1. ML BiOCl/graphite interface: ML-r2SCAN+rVV10 with HSE06 band edges (remark: this method failed a lab check) ΦBn -0.01 eV
2. ML SnS2/Tl(0001) interface: ML-r2SCAN+rVV10 with HSE06 band edges (remark: this method failed a lab check) ΦBn 0.15 eV
3. ML WSe2/Mo(111) interface: ML-r2SCAN+rVV10 with HSE06 band edges (remark: this method failed a lab check) ΦBn 0.68 eV
4. ML SnSe/TiTe2 interface: ML-r2SCAN+rVV10 with HSE06 band edges (remark: this method failed a lab check) ΦBn 1.42 eV
5. ML WSSe (Se side down)/Cu(110) interface: ML-r2SCAN+rVV10 with HSE06 band edges (remark: this method failed a lab check) ΦBn 0.76 eV
6. monolayer HfS2 on Ti(11-20): ML-r2SCAN+rVV10 with HSE06 band edges (remark: this method failed a lab check) ΦBn 0.60 eV
7. monolayer SnSe2 on NbN(100): ML-r2SCAN+rVV10 with HSE06 band edges (remark: this method failed a lab check) ΦBn 0.02 eV
8. monolayer MoS2 on Zn(0001): ML-r2SCAN+rVV10 with HSE06 band edges (remark: this method failed a lab check) ΦBn 0.37 eV